Properties predicted by machine learning (not first-principles results)

Formula; Symmetry; Functional; Remark; Result
Ga(010) on ZnGa2O4(001) (spinel structure); -; ML-r2SCAN+rVV10; this method failed a lab check; interfacial work of separation 1.11 J m⁻²
W with Mn in solid solution (600 K); -; ML-r²SCAN; -; grain-boundary segregation free energy ΔG_seg -0.65 eV
Ag6 Ca18 N10 Ti3; Pm-3, No. 200; ML-r²SCAN; -; shear modulus μ 31.6 GPa
a-Se67Si33; -; ML-HSE06; a learned potential made the glass; estimated electronic band gap ignoring tail states 3.02 eV
a-SiO2/a-HfO2 interface with Ga–Ag oxide interlayer (cation ratio 75:25); -; ML-r²SCAN; "a learned potential made the glass; this method failed a lab check; the HfO2 is largely crystalline"; change in threshold voltage -0.334 V
Br8 H2 Nb1 Tl1; P1, No. 1; ML-r2SCAN+rVV10; -; hole mass 2.29 mₑ
C13H8F2N4S; C2/c, No. 15; ML-r2SCAN+rVV10; -; hole mass 8.1 mₑ
orthorhombic Bi2Al4O9(010) on top of tetragonal AgGaS2(110), coincidence cell 2; -; ML-r2SCAN+rVV10 with HSE06 band edges; -; valence-band edge of the film above that of the substrate -1.60 eV